Machine-learning estimates, not calculations

Within estimated r2SCAN+rVV10, cubic C(110) grown on cubic RbBr(110) is found to have an interface separation energy of 0.42 J/m².

α-V2C(110) grown on hexagonal Ti(0001) was studied in estimated r2SCAN+rVV10, where its interface separation energy equals 5.07 J/m².

Within estimated r2SCAN+rVV10, orthorhombic LaFeO3(100) grown on trigonal Si3N4(10-10) is found to have an interface separation energy of 4.07 J/m².

Within estimated r2SCAN+rVV10, cubic ScSe(100) grown on cubic YIr2(111) is found to have an interface separation energy of 2.32 J/m².

Within estimated r2SCAN+rVV10, hexagonal LaGa2(0001) grown on cubic BeSe(111)A (remark: this method failed a lab check: work of separation) is found to have an interface separation energy of 1.78 J/m².

Within estimated r2SCAN+rVV10, fcc Ni(111) grown on orthorhombic ScGe2(010) is found to have an interface separation energy of 3.66 J/m².

Within estimated r2SCAN+rVV10, Ir(001) deposited on Ga-terminated 211 MAX-type Ti2GaC(0001) (remark: this method has passed no lab check, and failed one on pairs that react) is found to have a work of interfacial separation per unit area of 5.09 J/m².

cubic HfW2(100) grown on rhombohedral NaRhO2(0001) was studied in estimated r2SCAN+rVV10 (remark: this method failed a lab check: work of separation), where its interface separation energy equals 1.12 J/m².